Estimated by a model fitted to DFT

| Crystal | Theory | Separation work [J/m²] |
|---|---|---|
| NbB<sub>2</sub>(0001) (P6/mmm) with a NbTe<sub>2</sub>(20-1) (C2/m) overlayer | surrogate r2SCAN+rVV10 | 2.16 |